Surrogate-model predictions

cubic boron arsenide [F-43m], B-site Sn next to As-site C
functional: surrogate DFT-HSE06
pair binding energy for E_F at the CBM (energy cost of separating the pair): 1.19 eV